These calculated values have been blurred a little, so none is exact.

With approximate r2SCAN, the site-energy difference ΔE (In₀.₂₅Ga₀.₇₅N interior − GaN interior) for Zn incorporated on Ga or In sites at the In₀.₂₅Ga₀.₇₅N/GaN(0001) heterojunction interface (2.85×10¹⁴ per cm²) is about -0.22 eV.
Evaluating the 3D migration barrier for Sbᵢ diffusion in zinc-blende boron nitride (F-43m, q = +3) (remark: r2SCAN's barrier changed by -0.38 eV from the smaller supercell to the larger, so it may not be converged in the cell's size) with approximate HSE06 gives about 6.28 eV.
We consider Ga incorporated on Al or In sites at the In₀.₅Al₀.₅As/InP(001) heterojunction interface (0.72×10¹⁴ per cm²), for which the approximate r2SCAN impurity segregation energy (interface minus bulk In₀.₅Al₀.₅As) is about -0.1 eV.
Density functional theory with approximate r2SCAN+rVV10 with HSE06 band edges puts the conduction band lineup (ZrSe₂ measured from Mo₀.₇₅W₀.₂₅Se₂) for the 2D heterostructure ZrSe₂/MoₓW₁₋ₓSe₂ (x = 0.75) at -1.32 eV.
Modelling diffusion of the N(O)-V(O) complex in rhombohedral lanthanum aluminum oxide (R-3c, q = +1) with approximate r2SCAN, one finds that the 3D migration barrier is about 1.08 eV.
What does approximate r2SCAN give for the grain boundary segregation energy per defect of the O-doped Cu Σ9(221) grain boundary (interstitial site 1)? about -1.1 eV.
The binding energy (positive if bound) for neutral pair from neutral constituents that approximate HSE06 assigns to the (V(S)–Ta(W)) defect complex in 2H-tungsten(IV) sulfide (P6₃/mmc) is about 0.08 eV.
The ideal work of separation that approximate r2SCAN+rVV10 assigns to tetragonal ZrO₂(100) on a cubic GaP(100) substrate is 1.3 J/m^2.
The approximate HSE06 functional places the binding energy (positive if bound) for neutral pair from neutral constituents for the (V(N)–Ge(Si)) defect complex in beta-trisilicon tetranitride (P6₃/m) at 0.94 eV.
